All values below are estimates from a machine-learned model of what the named method would give, not calculations or measurements. Some random noise has been added.

Next is Ge (Fd-3m) containing the O_i defect attached to a vacant site bordered by one Al in substitutional positions (remark: all defects neutral), where estimated HSE06 puts the interstitial trapping energy at 2.5 eV.
For reference, the estimated HSE06 binding energy (energy released when two neutral defects form a neutral pair) for the nearest-neighbour pair of substitutional vanadium and Sn on the Si sublattice in Si is 0.73 eV.
Q: What is the estimated HSE06 defect binding energy (pair and separate parts all uncharged, positive means bound) for the first-neighbour pair formed by the Na_Si substitutional defect and Sb at a site normally held by Si in SiGe, ordered as zinc blende (the real alloy is random)? A: about 1.2 eV.
The binding energy (neutral pair relative to its separate neutral parts, positive if bound) obtained with estimated HSE06 for substitutional Ni as a nearest neighbour of C at a site normally held by Si in silicon is about -0.1 eV.
Evaluating the binding energy (separated minus paired, all defects neutral) for Ga occupying one Si site in the first coordination shell of an extra Ru atom between lattice sites in SiGe, ordered as zinc blende (the real alloy is random) with estimated HSE06 gives 1.3 eV.
Density functional theory with estimated HSE06 puts the sequential binding energy (energy with which the preformed neutral cluster holds one further neutral interstitial) for the defect in Si made by adding interstitial Ta to the dopant-decorated vacancy GaV at about 3.1 eV.
As for Sb on a host lattice site in the first coordination shell of Ni on a host lattice site in germanium (remark: all defects neutral), the binding energy with estimated HSE06 comes out at about 1.41 eV.
The table lists the estimated HSE06 neutral binding energy (referenced to the two isolated neutral defects, positive if pairing is favoured) for the Se-on-Ge substitution and Se at a site normally held by Ge side by side in Ge as about 1.73 eV.
If estimated HSE06 is used for Si containing an extra N atom between lattice sites attached to the GeV complex (remark: all defects neutral), the resulting interstitial-to-cluster binding energy is about 4.1 eV.
Going by estimated HSE06, the binding energy (drop in energy from two distant neutral defects to one neutral pair) for the Zn-on-Ge substitution and substitutional Fe side by side in Ge should be about 0.1 eV.
With the estimated HSE06 functional, the neutral-interstitial binding energy for the Nb interstitial bound to a dopant-vacancy complex of composition Al3V in silicon works out to 2.16 eV.
What does estimated HSE06 give for the binding energy of the added interstitial of silicon containing one Ti atom in an interstitial position attached to a vacant site bordered by two Al in substitutional positions (remark: all defects neutral)? 2.2 eV.
